Within ML-r2SCAN, CaLaMn in Fddd is found to have a lowest plasma frequency ω_p of 1.22 eV.
Ba4YAl5 in P4/mmm was studied in ML-r2SCAN, where its single-crystal elastic constant C13 equals 25 GPa.